Machine-learning estimates for possibly hypothetical materials (not calculations)

formula; space group; case; method; remark; result
P63/mmc Ru(0001) on P4/mmm TaRu(101); -; -; ML-r2SCAN+rVV10; this method failed a lab check; work of separation 5.64 J/m²
hexagonal Th₉Sc₆Zn₁₀Sb₅ (thorium scandium zinc antimonide); P6₃/mmc; -; ML-r2SCAN meta-GGA; -; B_0 79 GPa
tetragonal Ti-Bi compound Ti₃Bi₂; P4/nmm; -; ML-r2SCAN meta-GGA; -; r2SCAN plasma frequency 2.56 eV
film of Ir (111) on tungsten carbide-structured MoC (101̄0); -; -; ML-r2SCAN+rVV10; this method failed a lab check; work of separation 5.09 J/m²
triclinic Sn₃AgCaLiTe₄S₄; P1; -; ML-r2SCAN+rVV10; -; shear modulus 10.2 GPa
chalcopyrite SnMgP₂ (110); -; -; ML-RPBE; -; energy of hydrogen adsorption with the revised Perdew–Burke–Ernzerhof (RPBE) functional -0.28 eV
triclinic MnAlW₂O₈ (manganese aluminum tungsten oxide); P1̄; -; ML-HSE06 hybrid DFT; -; estimated E_g 1.39 eV
tetragonal CrFeSbO₆ (110); P4₂nm; from the bulk band edges; ML-r2SCAN+U; -; ionisation energy 7.12 eV
monoclinic Gd₂HgO₄ (gadolinium mercury oxide); C2/m; v_O⁰ center, oxygen chemical potential at its upper limit; ML-r2SCAN meta-GGA; -; defect formation energy 2.68 eV
orthorhombic CaCu₄O₅ (calcium copper oxide); Pmmn; v_O⁰ center, oxygen chemical potential at its upper limit; ML-r2SCAN meta-GGA; -; defect formation energy 2.38 eV
MgTe; F-43m; Ni on Mg's site; ML-HSE06 hybrid DFT; further charges may be stable; charge-state transition level (+/0) referenced to the VBM 0.16 eV
amorphous Al₀.₅₃Ti₀.₂₈Mg₀.₁₉O₁.₅₄₅; -; -; an ML model of a learned potential; -; density 3.38 g/cm³
orthorhombic AgTiO₂ (silver titanium oxide); Cmc2₁; -; ML-r2SCAN+U; -; heat of formation -2.36 eV atom⁻¹
Ba2MnTiO6; R3m; -; ML-r2SCAN meta-GGA; -; average linear thermal expansion coefficient at 300 K 10.3 ppm/K
orthorhombic HgCdTe₂ (mercury cadmium telluride); Pmn2₁; In_Cd center; ML-r2SCAN+rVV10 with HSE06 band edges; further charges may be stable; charge-state transition level (+/0) referenced to the VBM 0.68 eV
tetragonal Cs₂CuO₂ (cesium copper oxide); I4/mmm; -; ML-r2SCAN+U+rVV10 and HSE06; -; static dielectric constant ε_0 7.5
cubic TiN (100)/trigonal AgScSe₂ (101̄0); -; -; ML-r2SCAN+rVV10; this method failed a lab check; work of separation 0.81 J/m²
Ni(001) on BiOCl(001) (matlockite structure); -; -; ML-r2SCAN+rVV10; this method failed a lab check; work of separation 0.69 J/m²
triclinic RuC₄O₂N₂; P1̄; -; ML-r2SCAN meta-GGA; without LO-TO splitting; top zone-centre optical mode 2317 cm^-1
trigonal SrMg₂Sb₂ (0001)/cubic BeS (110); -; -; ML-r2SCAN+rVV10; this method failed a lab check; work of separation 0.35 J/m²
orthorhombic InCdOF₃; Amm2; -; ML-r2SCAN+rVV10; -; B_0 116 GPa
cubic Sc-Pd compound ScPd₇; Fm3̄m; -; ML-r2SCAN meta-GGA; -; shear modulus 53 GPa
BaAt3; P21/m; (20-1) surface; an ML model of the study of adsorption in HSE06+D4 (starting from r2SCAN's structures); -; HSE06-D4 adsorption energy of OH 0.84 eV
orthorhombic Hf₄Ni₆Ru₃Se₃ (hafnium nickel ruthenium selenide); Pmmm; -; ML-r2SCAN meta-GGA; -; shear modulus 55 GPa
amorphous ScSiOxNy (Sc:Si = 57:43, O:N = 62:38); -; -; ML-r2SCAN meta-GGA; a learned potential made the glass; formation energy per atom (ΔE_f) -2.56 eV atom⁻¹
Sc in W at 500 K; -; -; ML-r2SCAN meta-GGA; -; grain-boundary segregation free energy ΔG_seg -0.77 eV
monoclinic GeS₃; P2₁/c; -; ML-r2SCAN+rVV10; -; conduction-band effective mass 0.87 mₑ
tetragonal Ni₂SrGeAs; I4mm; -; ML-DFT (PBEsol); -; B_0 82 GPa
amorphous Ta₀.₅₃W₀.₂₅Ti₀.₂₂O₂.₅₁₅; -; -; ML-r2SCAN+rVV10; a learned potential made the glass; Young's modulus E 73 GPa
trigonal La₂O₂Se (011̄1)/tetragonal Bi₂O₂Se (103) heterostructure; -; -; ML-r2SCAN+rVV10 with HSE06 band edges; -; ΔE_v (film relative to the substrate) -0.13 eV
KSr3Ti2Ta2O12; R-3m; -; ML-r2SCAN meta-GGA; -; estimated E_g 0.00 eV
Ni(001) on BeAl2O4(100) (olivine structure); -; -; ML-r2SCAN+rVV10 with HSE06 band edges; -; n-type Schottky barrier 5.01 eV